## Ag(111)/YPO$_4$(100) stack
ML-r²SCAN+rVV10 results
remark: this method failed a lab check
Young's contact angle: 120 °

## Ag$_2$CuAlS$_4$ (I$\bar{4}$)
ML-r²SCAN+rVV10 results
reflectivity for light of wavelength 633 nm: 10 %

## TeMoO$_4$ (Cc)
ML-r2SCAN results
combined IR intensity of all vibrational modes: 8044 km/mol

## Y$_4$RhCe$_2$Se (P2/m)
ML-r²SCAN+rVV10 results
spectral extent of optical hyperbolicity: 0.00 eV

## Ca$_3$Eu$_2$O$_6$ (C2)
ML-r2SCAN results
ρ: 5.3 g/cc

## CsYZnSe$_3$ (Cmcm)
ML-r²SCAN+rVV10 and HSE06 results
electronic polarisability: 24 Å³ per formula unit

## IrSi(101)/cubic GeTe(100) Schottky contact
ML-r²SCAN+rVV10 with HSE06 band edges results
remark: this method failed a lab check
Φ$_{Bp}$: -0.2 eV

## CsNO$_3$ (R3c)
ML-r2SCAN results
highest figure of merit for piezoelectric energy harvesting: 0.0 GPa